# Predictions of a model fitted to DFT for known or invented materials (not first-principles results)

Calculations on Sc$_{10}$Ge$_{4}$N$_{3}$ (I4/mmm) with ML-rev-vdW-DF2 yield a predicted band gap of 0.0 eV.